Task: estimate the ML-r2SCAN, quasi-harmonic to first order result for ScGaTe2Se in Cmc21, orthorhombic.
Answer: mean linear thermal expansion coefficient at 300 K from r2SCAN 12 ppm/°C